# Approximate values from a learned model

FeNiCo (space group I4mm) / ML-r2SCAN / plasma frequency 6.9 eV